Estimates for ideal, clean interfaces

* Al(001) on Na2O(111) (antifluorite structure): surrogate r²SCAN+rVV10 (remark: this method failed a lab check: a work of adhesion's change between two substrates) reversible work per unit area to separate the interface into two free surfaces 0.43 J m-2
* Rh(110)/HfSi(110): surrogate r²SCAN+rVV10 work per unit area to separate the interface into two free surfaces 5.41 J m-2
* ThNi₂(101̄0)/KZnF₃(110): surrogate r²SCAN+rVV10 (remark: this method failed a lab check: work of separation) work per unit area to separate the interface into two free surfaces 1.39 J m-2
* Pt₃Ge(112)/Bi₂O₃(101̄): surrogate r²SCAN+rVV10 (remark: this method failed a lab check: work of separation) work per unit area to separate the interface into two free surfaces 0.75 J m-2
* R3m MoS2(0001) on P-3m1 La2O2S(0001): surrogate r²SCAN+rVV10 work per unit area to separate the interface into two free surfaces 0.39 J m-2
* LaGaO₃(001)/Sb₂S₃(100): surrogate r²SCAN+rVV10 work per unit area to separate the interface into two free surfaces 0.42 J m-2
* SrPd₅(0001)/Cr₂AlC(0001): surrogate r²SCAN+rVV10 work per unit area to separate the interface into two free surfaces 5.1 J m-2
* Ru(101̄0)/ZnGeP₂(100): surrogate r²SCAN+rVV10 (remark: this method failed a lab check: work of separation) work per unit area to separate the interface into two free surfaces 3.03 J m-2
* Cu₂SnTe₃(010)/HfTe₂(0001): surrogate r²SCAN+rVV10 work per unit area to separate the interface into two free surfaces 0.25 J m-2
* AgMg(110) bonded to SnO₂(100): surrogate r²SCAN+rVV10 (remark: this method failed a lab check: a work of adhesion's change between two substrates) reversible work per unit area to separate the interface into two free surfaces 1.84 J m-2
* Nb₃B₂(100)/LiGa(110): surrogate r²SCAN+rVV10 work per unit area to separate the interface into two free surfaces 2.57 J m-2
* LuIr₂(110)/IrO₂(110): surrogate r²SCAN+rVV10 work per unit area to separate the interface into two free surfaces 3.45 J m-2
* VTc(110)/Fe₃Al(100): surrogate r²SCAN+rVV10 work per unit area to separate the interface into two free surfaces 4.57 J m-2
* Ti₃InN(100)/Mo₃Ga(110): surrogate r²SCAN+rVV10 work per unit area to separate the interface into two free surfaces 4 J m-2
* IrO₂(100)/SrCN₂(011̄2): surrogate r²SCAN+rVV10 (remark: this method failed a lab check: work of separation) work per unit area to separate the interface into two free surfaces 1.26 J m-2
* Mo₃Ga(110)/LaMg(100): surrogate r²SCAN+rVV10 work per unit area to separate the interface into two free surfaces 3 J m-2
* Ti(0001) bonded to B-terminated Mo₂B(001): surrogate r²SCAN+rVV10 (remark: this method has passed no lab check, and failed one on pairs that react) reversible work per unit area to separate the interface into two free surfaces 5.47 J m-2
* I-42m V3S(110) on Im-3m Fe(100): surrogate r²SCAN+rVV10 work per unit area to separate the interface into two free surfaces 3.61 J m-2
* Fm-3m NdSb(100) on P4/nmm LaSF(001): surrogate r²SCAN+rVV10 (remark: this method failed a lab check: work of separation) work per unit area to separate the interface into two free surfaces 0.56 J m-2
* Al₃Sc(111) bonded to YPO₄(100): surrogate r²SCAN+rVV10 (remark: this method failed a lab check: a work of adhesion's change between two substrates) reversible work per unit area to separate the interface into two free surfaces 0.84 J m-2
* NaBiO₃(0001)/Si(110): surrogate r²SCAN+rVV10 work per unit area to separate the interface into two free surfaces 2.86 J m-2
* ZnSe₂(100)/FeSi(100): surrogate r²SCAN+rVV10 work per unit area to separate the interface into two free surfaces 1.95 J m-2
* FeNi₃(111)/ScSb(100): surrogate r²SCAN+rVV10 work per unit area to separate the interface into two free surfaces 2.56 J m-2
* AgCoO₂(0001)/AlGaN₂(100) [wurtzite (11-20)]: surrogate r²SCAN+rVV10 work per unit area to separate the interface into two free surfaces 1.83 J m-2
* MnIr(101)/TlI(010): surrogate r²SCAN+rVV10 (remark: this method failed a lab check: work of separation) work per unit area to separate the interface into two free surfaces 0.91 J m-2
* Pt(110)/AlInN₂(100) [wurtzite (11-20)]: surrogate r²SCAN+rVV10 (remark: this method failed a lab check: work of separation) work per unit area to separate the interface into two free surfaces 2.8 J m-2
* TiSi(110)/MgPd(110): surrogate r²SCAN+rVV10 work per unit area to separate the interface into two free surfaces 2.4 J m-2
* WB(001)/Ca₃VN₃(001): surrogate r²SCAN+rVV10 (remark: this method failed a lab check: work of separation) work per unit area to separate the interface into two free surfaces 2.32 J m-2
* PdGa(100)/GaBO₃(101̄4): surrogate r²SCAN+rVV10 (remark: this method failed a lab check: work of separation) work per unit area to separate the interface into two free surfaces 0.73 J m-2
* HoMg(100)/Mo₂N(001): surrogate r²SCAN+rVV10 work per unit area to separate the interface into two free surfaces 3.05 J m-2
* Fm-3m La(111) on C2/m In2Ge2O7(010): surrogate r²SCAN+rVV10 (remark: this method failed a lab check: work of separation) work per unit area to separate the interface into two free surfaces 3.32 J m-2
* Be₂C(111)/InSe(0001) (P6₃/mmc): surrogate r²SCAN+rVV10 work per unit area to separate the interface into two free surfaces 0.32 J m-2